crystal	symmetry	case	functional	surface energy [J/m^2]
Ta2Nb4W	P-1	(10-1) surface	ML-r²SCAN	2.7
(010)-oriented orthorhombic Ca₂AgF₆ surface	Cmce	-	ML-r²SCAN+U+rVV10	0.7